{"formula": "Ni₂In₃ on Si(100)", "xc": "ML-r²SCAN", "interface energy [J/m^2]": 0.75}